{"compound": "ordered CaGe0.5Si0.5N2", "space_group": "I-4", "system": "vanadium replacing Ge", "method": "ML-r2SCAN with HSE06 band edges", "remark": "further charges may be stable", "(0/−1) level relative to the valence band maximum [eV]": 3.48}
{"compound": "BiGaTe", "space_group": "Cm", "system": "N on Te's site", "method": "ML-r2SCAN+rVV10 with HSE06 band edges", "remark": "further charges may be stable", "(0/−1) level relative to the valence band maximum [eV]": 0.13}
{"compound": "AgGeSiP3", "space_group": "Cm", "system": "V_P defect", "method": "ML-r2SCAN with HSE06 band edges", "remark": "further charges may be stable", "(0/−1) level relative to the valence band maximum [eV]": 0.00}
{"compound": "GaMg2CuSe4", "space_group": "I-42m", "system": "Cu_Mg defect", "method": "ML-DD-RSH-CAM", "remark": "further charges may be stable", "(0/−1) level relative to the valence band maximum [eV]": 1.78}
{"compound": "AgBSeS", "space_group": "Cc", "system": "Se vacancy", "method": "ML-r2SCAN with HSE06 band edges", "remark": "further charges may be stable", "(0/−1) level relative to the valence band maximum [eV]": 1.42}
{"compound": "Sr2TeF2", "space_group": "I4/mmm", "system": "O_F defect", "method": "ML-r2SCAN with HSE06 band edges", "remark": "further charges may be stable", "(0/−1) level relative to the valence band maximum [eV]": 0.17}
{"compound": "MgSrSbF", "space_group": "P4/nmm", "system": "Co_Mg defect", "method": "ML-r2SCAN with HSE06 band edges", "remark": "further charges may be stable", "(0/−1) level relative to the valence band maximum [eV]": 0.92}
{"compound": "CuInGeSe4", "space_group": "I-4", "system": "Sb on Ge's site", "method": "ML-HSE06", "remark": "further charges may be stable", "(0/−1) level relative to the valence band maximum [eV]": 1.18}